Estimates, from a fitted model

# ML-estimated Debye θ [K]
W5PB2 (space group I4/mcm) 410
AgNi2Ti (space group Fm-3m) 330
BiFeHf 230
Gd7Nb2Ge2Pd3Ru2 220
SnRuW 310
Ca0.04Sr0.96Pd3P 220
Cs0.05K0.95F 310
WCo2Al (space group Fm-3m) 400